Estimated by a model fitted to DFT

Crystal; Functional; Remark; Ideal work of separation [J m⁻²]
Fm-3m Pb(111) on Pm-3m AuZn(100); estimated r2SCAN+rVV10; -; 1.67
CuPd(110)–rock salt-type ZrC(001) interface; estimated r2SCAN+rVV10; this method has passed no lab check, and failed one on pairs that react; 2.81
Ir(111)/CdTe(111)B stack; estimated r2SCAN+rVV10; this method failed a lab check: work of separation; 1.84
TaB(010)/K2UO4(001) stack; estimated r2SCAN+rVV10; this method failed a lab check: work of separation; 0.57
Rh(001) on TaSi2(0001) (C40 structure); estimated r2SCAN+rVV10; this method has passed no lab check, and failed one on pairs that react; 5.5
LaNi2(100)/HfB12(100) stack; estimated r2SCAN+rVV10; -; 4.29
P63/mmc Hf(10-10) on Ibam Ba2ZnAs2(010); estimated r2SCAN+rVV10; this method failed a lab check: work of separation; 1.33
Pnnm CaBr2(110) on Immm LiC(101); estimated r2SCAN+rVV10; -; 0.23
Fm-3m BaSe(100) on P4/nmm SrHBr(001); estimated r2SCAN+rVV10; -; 0.22
Ti5Si3(10-10)/Ti5Te4(100) stack; estimated r2SCAN+rVV10; -; 1.72
Ba2HfS4(110)/TlErS2(0001) stack; estimated r2SCAN+rVV10; -; 0.21
Cu(110)/PbF2(110) stack; estimated r2SCAN+rVV10; this method failed a lab check: work of separation; 0.7
AlTi4N3(0001)/Ta2C(0001) stack; estimated r2SCAN+rVV10; -; 5.86
R-3c NdAlO3(11-20) on Pna21 LiB3O5(100); estimated r2SCAN+rVV10; -; 1.65
CoGe2(110)/BaSnO3(100) stack; estimated r2SCAN+rVV10; this method failed a lab check: work of separation; 1.63
TaP(101)/Rb2Se(110) stack; estimated r2SCAN+rVV10; this method failed a lab check: work of separation; 0.74
Zr2Si(001)/CoGa(110) stack; estimated r2SCAN+rVV10; -; 3.67
Ru7B3(11-20)/HfRu(100) stack; estimated r2SCAN+rVV10; -; 5.57
LiPd(0001)/tetragonal GeO2(100) stack; estimated r2SCAN+rVV10; this method failed a lab check: work of separation; 2.99
P6/mmm AlB2(0001) on P-3m1 ZrTe2(0001); estimated r2SCAN+rVV10; -; 0.43
Ta(100)/HoMg(100) stack; estimated r2SCAN+rVV10; -; 2.88
SnS2(0001)/MoO3(100) stack; estimated r2SCAN+rVV10; -; 0.15
ScNiBi(100)/As2Se3(010) stack; estimated r2SCAN+rVV10; -; 1.04
K(110)–B-type pentoxide-type Ta2O5(100) interface; estimated r2SCAN+rVV10; this method failed a lab check: a work of adhesion's change between two substrates; 0.85
Ca3VN3(010)/Rb2Se(111) stack; estimated r2SCAN+rVV10; -; 0.42
Cd(0001) on Sr-ended SrSnO3(010) (orthorhombic perovskite structure); estimated r2SCAN+rVV10; this method failed a lab check: a work of adhesion's change between two substrates; 0.68
Pm-3m Ni3Si(111) on Pm-3m BaNbO3(100); estimated r2SCAN+rVV10; -; 2.18
CuAu(101)–ilmenite-type MgTiO3(0001) interface; estimated r2SCAN+rVV10; this method failed a lab check: a work of adhesion's change between two substrates; 0.81
ZrSi(001)/YTaO4(010) stack; estimated r2SCAN+rVV10; this method failed a lab check: work of separation; 1.38
Cr3Si(111)/As(0001) stack; estimated r2SCAN+rVV10; -; 2.9
NbP(001)/ThGe(100) stack; estimated r2SCAN+rVV10; -; 2.92
I4/mmm TiGa3(101) on P-3m1 Sb2Te(0001); estimated r2SCAN+rVV10; -; 1.06